Estimated by a model fitted to DFT

Compound, Functional, Remark, Result
YSb(100) grown on Ta₂Ni(211), ML-r2SCAN+rVV10, -, work of separation (WoS) 2.6 J m⁻²
TlI(001) grown on AlInN₂(110) [wurtzite (10-10)], ML-r2SCAN+rVV10, -, work of separation (WoS) 0.9 J m⁻²
AgLaOS(001) grown on WSe₂(0001), ML-r2SCAN+rVV10, -, work of separation (WoS) 0.8 J m⁻²
TiC(100) grown on Co₂MnSn(100), ML-r2SCAN+rVV10, -, work of separation (WoS) 4.7 J m⁻²
Pnma Co2Si(001) on R-3m Ge4As2Te7(0001), ML-r2SCAN+rVV10, this method failed a lab check: work of separation, work of separation (WoS) 1.6 J m⁻²
BaAu₂O₄(100) grown on AlGaN₂(010) [wurtzite (10-10)], ML-r2SCAN+rVV10, -, work of separation (WoS) 2 J m⁻²
P63/mmc Ti3Al(10-10) on F-43m InAs(110), ML-r2SCAN+rVV10, this method failed a lab check: work of separation, work of separation (WoS) 2.3 J m⁻²
P6/mmm ZrB2(0001) on P4/nmm NdSF(001), ML-r2SCAN+rVV10, this method failed a lab check: work of separation, work of separation (WoS) 2.5 J m⁻²
MgSe₂(110) grown on TlI(001), ML-r2SCAN+rVV10, -, work of separation (WoS) 0.7 J m⁻²
B-type pentoxide-structured Ta₂O₅(111) with a NiAl(110) overlayer, ML-r2SCAN+rVV10, this method failed a lab check: a work of adhesion's change between two substrates, interfacial cleavage energy 1 J m⁻²
ZnTe(100) grown on InGaSb₂(001) [zincblende (100)], ML-r2SCAN+rVV10, -, work of separation (WoS) 0.8 J m⁻²
R-3m Bi(0001) on P42/mnm IrO2(100), ML-r2SCAN+rVV10, -, work of separation (WoS) 0.9 J m⁻²
TiSi₂(021) (Cmcm) grown on Nb₂AlC(0001), ML-r2SCAN+rVV10, -, work of separation (WoS) 4.2 J m⁻²
Zr₂InN(0001) grown on FeB(210), ML-r2SCAN+rVV10, -, work of separation (WoS) 4.4 J m⁻²
PaAs₂(001) grown on bcc W(111), ML-r2SCAN+rVV10, -, work of separation (WoS) 2.8 J m⁻²
BaCO₃(001) grown on SiC(111)A (F-43m), ML-r2SCAN+rVV10, -, work of separation (WoS) 1.5 J m⁻²
LaLuO₃(100) grown on Na₂Se(110), ML-r2SCAN+rVV10, -, work of separation (WoS) 0.8 J m⁻²
Rb₂Se(111) grown on SiSe₂(100), ML-r2SCAN+rVV10, -, work of separation (WoS) 0.2 J m⁻²
GaAs(111)A grown on SrIn₂P₂(0001), ML-r2SCAN+rVV10, -, work of separation (WoS) 1.5 J m⁻²
Na(110) grown on Mo(100), ML-r2SCAN+rVV10, -, work of separation (WoS) 1.2 J m⁻²
YRh₂(100) grown on GeAsSe(001), ML-r2SCAN+rVV10, this method failed a lab check: work of separation, work of separation (WoS) 1.7 J m⁻²
Fm-3m Cu(111) on Pm-3m Ti3InN(111), ML-r2SCAN+rVV10, -, work of separation (WoS) 3.4 J m⁻²
fluorite-structured CaF₂(110) with a Cu(001) overlayer, ML-r2SCAN+rVV10, this method failed a lab check: a work of adhesion's change between two substrates, interfacial cleavage energy 0.5 J m⁻²
Pm-3m PdCu3(100) on Cmcm Pd3Te2(010), ML-r2SCAN+rVV10, -, work of separation (WoS) 2.5 J m⁻²
InGaAs₂(112) [zincblende (110)] grown on CuInSe₂(110), ML-r2SCAN+rVV10, -, work of separation (WoS) 1.3 J m⁻²
TiAl-terminated antiperovskite-structured Ti₃AlC(001) with an Al(111) overlayer, ML-r2SCAN+rVV10, "this method has passed no lab check, and failed one on pairs that react", interfacial cleavage energy 2.4 J m⁻²
Mg(10-10) grown on B₆As(10-11), ML-r2SCAN+rVV10, this method failed a lab check: work of separation, work of separation (WoS) 2.6 J m⁻²
Cmcm YGe3(010) on Fd-3m LaRu2(100), ML-r2SCAN+rVV10, -, work of separation (WoS) 3.7 J m⁻²
Nb₃Se₄(10-10) grown on LaTe(100), ML-r2SCAN+rVV10, -, work of separation (WoS) 1 J m⁻²
LiH(100) grown on InS(100), ML-r2SCAN+rVV10, -, work of separation (WoS) 0.4 J m⁻²
YAg(100) grown on Ta₂B(001), ML-r2SCAN+rVV10, -, work of separation (WoS) 3.4 J m⁻²
Cu₂SnTe₃(010) grown on Pb₃O₄(100), ML-r2SCAN+rVV10, this method failed a lab check: work of separation, work of separation (WoS) 0.4 J m⁻²